ML-r²SCAN predicts that CaNi3O4(100) surface (Pm-3n) has a work function Φ of 2.80 eV.

ML-r²SCAN gives amorphous Ta0.41Nb0.34W0.25O2.625 (remark: a learned potential made the glass) a static dielectric constant of 17.4.

ML-r2SCAN with HSE06 band edges gives S on the K site in KGdS2 (R-3m) (remark: further charges may be stable) a trap level Et − Ev (0/−1) of 1.42 eV.

ML-r²SCAN predicts that Co3Cu4(01-12) surface (R-3m) has a work function Φ of 4.67 eV.

ML-r²SCAN predicts that Ba4O3(OH)2 (P-3m1) has an ε∞ of 3.43.

ML-r2SCAN+rVV10 gives the (310) surface of YGa2N3 (Cmc21) a VBM depth below vacuum of 4.36 eV.

ML-r²SCAN gives Ca2Mg3Pt2Ga (Cm) a bulk modulus of 56 GPa.

ML-r²SCAN predicts that GdAl7Nb8O32(301) surface (Pm) (from the bulk band edges) has a VBM depth below vacuum of 7.94 eV.

ML-r2SCAN+rVV10 gives Tl(0001) bonded to BeO(10−10) (wurtzite structure) (remark: this method failed a lab check) a work of interfacial separation per unit area of 0.37 J m⁻².

ML-r2SCAN+rVV10 predicts that Sn0.4In0.32Si0.28 glass (remark: a learned potential made the glass) has a mass per unit volume of 5.80 g/cc.

ML-r²SCAN predicts that Ti15Nb2Ir7N10 (Pm-3m) has an estimated energy band gap of 0.00 eV.

ML-r2SCAN+rVV10 gives amorphous Sn0.55Ga0.26Mg0.19O1.68 (remark: a learned potential made the glass) an elastic modulus (E) of 130 GPa.

ML-r²SCAN gives Ca(OH)I (Pnma) (remark: without LO-TO splitting) a highest optical phonon frequency at Γ of 3749 1/cm.

ML-r2SCAN+U gives Li3Gd2TmO6(112) surface (Immm) a surface energy γ of 0.97 J m⁻².

ML-r2SCAN+rVV10 gives Cu4BrCl3F4 (I4_1/amd) a ΔHf of -1.23 eV/atom.

ML-r2SCAN+rVV10 with HSE06 band edges gives SrTe(100) (Fm-3m) covered by Ta2Te3(20-1) (C2/m) (remark: this method failed a lab check) a ΦBn of 2.04 eV.

ML-r²SCAN predicts that the (10-1) surface of ZrPa6Ge3C2O24 (P2/m) has a surface energy γ of 0.73 J m⁻².

ML-r²SCAN predicts that Sb3RuO7 (P21/m) (remark: without LO-TO splitting) has a highest optical phonon frequency at Γ of 761 1/cm.

ML-r²SCAN gives the a-ZrO2/TaTc interface, with 4.5 O/nm² at the interface (remark: a learned potential made the glass) an unrelaxed work of separation of 3.49 J m⁻².

ML-r2SCAN+rVV10 with HSE06 band edges predicts that CaMg2Sb2(0001) (P-3m1) covered by In(110) (I4/mmm), fit 3 (remark: this method failed a lab check) has a ΦBn of 0.86 eV.

ML-r2SCAN+rVV10 predicts that amorphous La0.81Mg0.19O1.41 (remark: a learned potential made the glass) has a ΔEf of -3.51 eV/atom.

ML-r2SCAN+rVV10 with HSE06 band edges predicts that the HfS3(001) (P2_1/m)/ZnPtF6(01-12) (R-3) interface has a VBO (HfS3 − ZnPtF6) of 3.25 eV.

ML-r2SCAN+rVV10 with HSE06 band edges predicts that Bi substituting for Se in CuMnInSe3 (C222_1) (under the most favorable growth conditions for the defect) (remark: further charges may be stable) has an energy of defect formation with the Fermi level at the gap centre of 1.68 eV.

an ML model of a dielectric-dependent hybrid+SOC predicts that the interface of Sr0.5Pb0.5Hf0.75Ge0.25O3 with SrSn0.75Zr0.25O3 on a (001) PrScO3 substrate (remark: this method failed a lab check) has a CBO (SrZr0.25Sn0.75O3 − Sr0.5Pb0.5Hf0.75Ge0.25O3) of -0.13 eV.